Estimates for ideal, clean interfaces

rhombohedral PdCoO2 (01-12) grown on antifluorite Ir2P (111) by ML-estimated r²SCAN+rVV10 -> work of separation 2.15 J/m²
A15 Nb3Au (111) grown on rhombohedral TlBiS2 (0001) by ML-estimated r²SCAN+rVV10 (remark: this method failed a lab check: work of separation) -> work of separation 1.86 J/m²
I-42m Cu2ZnGeS4(001) on Cmc21 Ca3Ti2O7(110) by ML-estimated r²SCAN+rVV10 -> work of separation 0.85 J/m²
Al (001) in contact with C-terminated Ti3AlC (001) by ML-estimated r²SCAN+rVV10 (remark: this method has passed no lab check, and failed one on pairs that react) -> work of separation 2.5 J/m²
cubic BaMoO3 (100) grown on tetragonal CuAl2 (110) by ML-estimated r²SCAN+rVV10 -> work of separation 2.24 J/m²
cubic ZnGa2O4 (100) grown on delafossite CuCrO2 (1-102) by ML-estimated r²SCAN+rVV10 -> work of separation 2.14 J/m²
tetragonal Ni3P (100) grown on trigonal B2O3 (01-11) by ML-estimated r²SCAN+rVV10 (remark: this method failed a lab check: work of separation) -> work of separation 0.57 J/m²
P4/nmm LaOF(101) on F-43m CdS(111)A by ML-estimated r²SCAN+rVV10 -> work of separation 0.94 J/m²
zinc-blende AlSb (110) grown on orthorhombic GeS (001) by ML-estimated r²SCAN+rVV10 -> work of separation 0.43 J/m²
rhombohedral NaHF2 (01-12) grown on rhombohedral ScAlCO (01-12) by ML-estimated r²SCAN+rVV10 -> work of separation 0.84 J/m²
C2/c BiO2(100) on Pnma CaSnO3(001) by ML-estimated r²SCAN+rVV10 -> work of separation 0.57 J/m²
cubic TiRu (110) grown on fcc Ag (110) by ML-estimated r²SCAN+rVV10 -> work of separation 2.67 J/m²
I4/mmm Ba2ZnN2(110) on F-43m InAs(110) by ML-estimated r²SCAN+rVV10 -> work of separation 0.98 J/m²
rock-salt TbAs (100) grown on orthorhombic PtGeSe (100) by ML-estimated r²SCAN+rVV10 (remark: this method failed a lab check: work of separation) -> work of separation 1.28 J/m²
cubic FeCo (110) grown on body-centered tetragonal In (110) by ML-estimated r²SCAN+rVV10 -> work of separation 2.51 J/m²
trigonal Ag2F (01-11) grown on tetragonal ZrO2 (101) by ML-estimated r²SCAN+rVV10 (remark: this method failed a lab check: work of separation) -> work of separation 1.43 J/m²